Rough figures, taken from calculations and perturbed at random

We ran approximate HSE06 on the 1NN complex of the P-on-Si substitution with a single Sn atom replacing Si in α-quartz SiO2 (P3221) and found that its +1/0 level relative to the VBM is 5.08 eV. When the Al_Hf-La_Hf pair in polar orthorhombic HfO2 is calculated with approximate HSE06 (remark: the host may rearrange around Al_Hf–La_Hf(+1); the host may rearrange around Al_Hf(+1); the host may rearrange around La_Hf(+2)), the complex binding energy with E_F at the host's own trapped hole's level is 1.17 eV. When La on Zr's site in monoclinic ZrO2 (P21/c) is calculated with approximate HSE06 (remark: the host may rearrange around La_Zr(+1)), the location of ε(+1/0) above the valence band edge is 0.06 eV. We ran approximate HSE06 on interstitially diffusing Li with charge +1 in BAs (zinc-blende) and found that its long-range migration barrier (in all three dimensions) is 1.01 eV. When the Sc_Zn–V_Zn complex with charge -1 in ZnO (wurtzite) is calculated with approximate r2SCAN, the energy barrier for diffusion (excluding formation) (within the (0 0 1) plane) is 0.25 eV. When Nb_Ni–V_Ni pair in orthorhombic NiSi is calculated with approximate r2SCAN, the rate-limiting migration barrier (along [0 1 0]) is 1.63 eV. We ran approximate r2SCAN on S interstitial, q = 0 in BN (P63/mmc) (hexagonal) and found that its migration energy (within the (0 0 1) plane) is 0.5 eV. When the nearest-neighbour pair of Ca occupying one Ga site and a single As atom replacing N in wurtzite GaN is calculated with approximate HSE06 (remark: As_N–Ca_Ga can rearrange into a lower defect), the 0/-1 ionization level above the VBM is 1.32 eV.